ML-r2SCAN meta-GGA predicts that the (001) surface plane of tetragonal FeCoPt6 (P4/mmm, #123) has a work function of 5.01 eV. ML-r2SCAN meta-GGA gives the (111) surface plane of tetragonal TmReGa6 (P4/mmm, #123) a surface energy of 1.17 J/m². an ML model of a dielectric-dependent hybrid + spin-orbit coupling gives Ba0.5Pb0.5HfO3/BaZrO3 on KTaO3(001) (remark: this method failed a lab check) an electron barrier from the first layer into the second of 0.56 eV. ML-r2SCAN meta-GGA gives crystalline Ti3V/amorphous HfSiO4, with 2 O/nm² at the interface (remark: a learned potential made the glass) a unrelaxed work of separation of 3.12 J/m². ML-r2SCAN meta-GGA predicts that monoclinic Cs2GaAlRu4 (P21, #4) has a bulk modulus of 30.4 GPa. ML-HSE06 + spin-orbit coupling gives the Sn0.125Ge0.875/Ge0.03125Si0.96875 heterojunction, coherently strained to (001)-oriented Si (remark: this method failed a lab check) an electron barrier from the first layer into the second of -0.25 eV. ML-r2SCAN meta-GGA predicts that BaBr2·H2O (Pnma) has a shear modulus of 10.3 GPa. ML-r2SCAN meta-GGA gives Cd3Mo/amorphous HfSiO4 (remark: a learned potential made the glass; this method failed a lab check) an effective work function of 4.02 eV.